Surrogate-model predictions

the CoAl(110)/BeAl2O4(101) interface was studied in ML-r²SCAN+rVV10 (remark: this method failed a lab check: a work of adhesion's change between two substrates), where its work of separation W_sep equals 1.4 J/m2. hexagonal YCo5(10-10)/tetragonal SnO2(100) was studied in ML-r²SCAN+rVV10 (remark: this method failed a lab check: work of separation), where its work of separation W_sep equals 2.8 J/m2. Within ML-r²SCAN+rVV10, cubic Al(111)/cubic TiW(100) [bcc (100)] is found to have a work of separation W_sep of 3.7 J/m2. I4/mmm In(001) on Pbcn Rh2O3(100) was studied in ML-r²SCAN+rVV10 (remark: this method failed a lab check: work of separation), where its work of separation W_sep equals 2.1 J/m2. Within ML-r²SCAN+rVV10, Aem2 Ta3S2(010) on F-43m AlP(100) (remark: this method failed a lab check: work of separation) is found to have a work of separation W_sep of 0.4 J/m2. cubic V3Si(100)/rhombohedral ScAlCO(01-12) was studied in ML-r²SCAN+rVV10 (remark: this method failed a lab check: work of separation), where its work of separation W_sep equals 2.1 J/m2. Within ML-r²SCAN+rVV10, cubic YB6(111)/cubic ThP(100) is found to have a work of separation W_sep of 1.5 J/m2. cubic LaPd3(111)/hexagonal YSi2(10-11) was studied in ML-r²SCAN+rVV10, where its work of separation W_sep equals 2.5 J/m2. cubic K2SnCl6(110)/cubic ThO2(110) was studied in ML-r²SCAN+rVV10, where its work of separation W_sep equals 0.4 J/m2. Within ML-r²SCAN+rVV10, cubic SrMg(110)/monoclinic Ga2O3(100) (remark: this method failed a lab check: work of separation) is found to have a work of separation W_sep of 1.2 J/m2. triclinic CaGe2O5(10-1)/tetragonal Ba2ZrO4(110) was studied in ML-r²SCAN+rVV10, where its work of separation W_sep equals 1.7 J/m2. cubic Cu(110)/rhombohedral SrCN2(11-20) was studied in ML-r²SCAN+rVV10 (remark: this method failed a lab check: work of separation), where its work of separation W_sep equals 1 J/m2. hexagonal YCo5(0001)/trigonal Ag2F(10-10) was studied in ML-r²SCAN+rVV10, where its work of separation W_sep equals 2.6 J/m2. Within ML-r²SCAN+rVV10, tetragonal CaZnF4(001)/tetragonal SmSF(001) is found to have a work of separation W_sep of 1.1 J/m2. P-62m Pt2Ge(10-11) on Fd-3m YNi2(110) was studied in ML-r²SCAN+rVV10, where its work of separation W_sep equals 3.9 J/m2. cubic Rh(111)/tetragonal ZnSnAs2(110) was studied in ML-r²SCAN+rVV10 (remark: this method failed a lab check: work of separation), where its work of separation W_sep equals 2.9 J/m2. Within ML-r²SCAN+rVV10, cubic Ti2C(100)/cubic Si(100) (remark: this method failed a lab check: work of separation) is found to have a work of separation W_sep of 2.6 J/m2. Fm-3m Cu(100) on Pnma SnSe(100) was studied in ML-r²SCAN+rVV10 (remark: this method failed a lab check: work of separation), where its work of separation W_sep equals 1.2 J/m2. rhombohedral LiPb(11-20)/cubic TmAu(110) was studied in ML-r²SCAN+rVV10, where its work of separation W_sep equals 1.7 J/m2. Within ML-r²SCAN+rVV10, orthorhombic Ti2Se(110)/cubic Fe(111) is found to have a work of separation W_sep of 4.2 J/m2. Within ML-r²SCAN+rVV10, cubic LuRh2(110)/monoclinic InTaO4(010) (remark: this method failed a lab check: work of separation) is found to have a work of separation W_sep of 2.2 J/m2. hexagonal NbN(10-12)/tetragonal TiAlN2(001) [rock salt (100)] was studied in ML-r²SCAN+rVV10, where its work of separation W_sep equals 3.7 J/m2. the Ti(0001)/SrMoO3(110) interface was studied in ML-r²SCAN+rVV10 (remark: this method has passed no lab check, and failed one on pairs that react), where its work of separation W_sep equals 3.7 J/m2. Within ML-r²SCAN+rVV10, orthorhombic PtGe(011)/rhombohedral Ba2NF(0001) (remark: this method failed a lab check: work of separation) is found to have a work of separation W_sep of 0.8 J/m2. Fd-3m LaMg2(111) on Im-3m Cr(110) was studied in ML-r²SCAN+rVV10, where its work of separation W_sep equals 2.5 J/m2. Within ML-r²SCAN+rVV10, orthorhombic RuAl2(001)/rhombohedral RbLuS2(0001) is found to have a work of separation W_sep of 0.4 J/m2. orthorhombic CaNb2O4(100)/orthorhombic Sr3Sn2O7(100) was studied in ML-r²SCAN+rVV10, where its work of separation W_sep equals 0.9 J/m2. Within ML-r²SCAN+rVV10, cubic ScPt(111)/cubic HfO2(111) (remark: this method failed a lab check: work of separation) is found to have a work of separation W_sep of 1.4 J/m2. cubic NiSi2(111)/tetragonal NbP(103) was studied in ML-r²SCAN+rVV10, where its work of separation W_sep equals 1.9 J/m2. Within ML-r²SCAN+rVV10, cubic Ir(110)/cubic YB12(110) is found to have a work of separation W_sep of 4.6 J/m2. cubic MgSc2S4(110)/tetragonal CuGaS2(110) was studied in ML-r²SCAN+rVV10, where its work of separation W_sep equals 0.7 J/m2. Within ML-r²SCAN+rVV10, Pm-3m NdZn(110) on P63/mmc Ru(10-10) is found to have a work of separation W_sep of 3.8 J/m2.